Q: What does ML-r²SCAN give for Cu1 Ga3 Ge2 Hf3 (P-62m)?
A: The predicted band-gap energy is 0.00 eV.

Q: What does ML-PBEsol give for In2 Mg2 Ni1 Rh1 (P6_222)?
A: The predicted band-gap energy is 0.00 eV.